Surrogate-model predictions for real and hypothetical materials.

We ran ML-r2SCAN on Mg2Ti4CN (P-3m1) and found that its volume per atom is 15.0 Å³/atom.
When ordered In3BiSb0.5P1.5 (P1) (at 300 K) is calculated with ML-r2SCAN, the phonon thermal conductivity is 3.05 W/(m·K).